Machine-learning estimates, not calculations

{"formula": "C40 niobium digermanide (10-10) deposited on hexagonal LaGa2(10-11)", "xc": "ML-estimated r²SCAN+rVV10", "work of separation [J m⁻²]": 2.2}